Rough figures, taken from calculations and perturbed at random.

With approximate r2SCAN meta-GGA, the segregation energy from bulk GaAs for AlAs on GaAs(001) with F incorporated interstitially at the interface (0.78×10¹⁴ cm⁻²) is about -0.90 eV.
For the E(impurity at interface) − E(impurity in bulk Si) of interfacial O_i in GaP/Si(001) (1.69×10¹⁴ cm⁻²), approximate r2SCAN meta-GGA yields -0.22 eV.
With the approximate r2SCAN+rVV10 with HSE06 band edges functional, the conduction-band edge of Cu2WS4 above that of GaS for Cu2WS4 on GaS works out to about 0.03 eV.
The approximate HSE06 + SOC result for the valence-band edge of In0.625Ga0.375As above that of In0.6875Ga0.3125As0.75Sb0.25 of the junction between Ga0.375In0.625As and In0.6875Ga0.3125As0.75Sb0.25 grown on GaSb(001) is -0.39 eV.
The approximate r2SCAN+rVV10 with HSE06 band edges data give the valence-band edge of Bi2Se3 above that of Mo0.25W0.75Te2 for the 2D heterostructure W0.75Mo0.25Te2/Bi2Se3 (remark: unreliable, as it has next to no gap; this method failed a lab check: barrier for holes) as about -1.7 eV.
In approximate r2SCAN with HSE06 band edges, the barrier height ΦBn associated with Ni3Ge on diamond(001) (remark: this method failed its lab check) is about 4.28 eV.
Note on diffusion of interstitial antimony in HfSiO4 (hafnium orthosilicate) (I4_1/amd, zircon-type, 3+ charge state): three-dimensional diffusion barrier (upper limit) with approximate r2SCAN meta-GGA is about 2.1 eV.
Based on approximate HSE06 hybrid DFT, the (2+/3+) triple donor level below the conduction band for silicon substituting for yttrium next to silicon substituting for yttrium (SiY–SiY) in cubic yttrium(III) oxide is estimated at 5.76 eV.
This section concerns diffusion of interstitial chromium in Al2O3 (aluminium oxide) (C2/m, θ-phase, neutral charge state, unpaired electrons: 4), whose three-dimensional diffusion barrier (upper limit) in approximate r2SCAN meta-GGA is 2.41 eV.
Entry for InP0.5Sb0.5/AlSb on InP0.5Sb0.5(001): approximate HSE06 + SOC conduction-band edge of AlSb above that of InP0.5Sb0.5 = 1.04 eV.
Note that the approximate r2SCAN meta-GGA E(impurity at interface) − E(impurity in bulk Si) for Ga_Ge or Ga_Si at the Si0.75Ge0.25/Si(110) interface (0.6×10¹⁴ cm⁻²) (remark: the alloy is an ordered stand-in) is -0.16 eV.
The table lists the approximate HSE06 hybrid DFT pairing energy (positive means attraction) for neutral pair from neutral constituents for zinc substituting for gallium next to a phosphorus vacancy defect (ZnGa–VP) in zinc-blende gallium(III) phosphide (remark: v_P can rearrange into a lower defect) as about 2.16 eV.
System: the interface of Si on Si0.75Ge0.25(001) (remark: the alloy is an ordered stand-in); functional: approximate r2SCAN meta-GGA; conduction-band edge of Si above that of Si0.75Ge0.25: -0.08 eV.
The approximate HSE06 + SOC functional places the conduction-band edge of AlAs0.4375Sb0.5625 above that of In0.3125Al0.6875As0.125Sb0.875 for the junction between In0.3125Al0.6875As0.125Sb0.875 and AlSb0.5625As0.4375 grown on InAs(001) at about -0.2 eV.
The approximate HSE06 hybrid DFT result for the metastable (−/0) acceptor level below the conduction band of fluorine substituting for oxygen next to gallium substituting for aluminum (FO–GaAl) in α-aluminium oxide (R-3c) is 1.89 eV.
If approximate r2SCAN meta-GGA is used for diffusion of interstitial sodium in SiC (carborundum) (P6_3mc, 4H, 1+ charge state), the resulting three-dimensional diffusion barrier (upper limit) is about 3.57 eV.
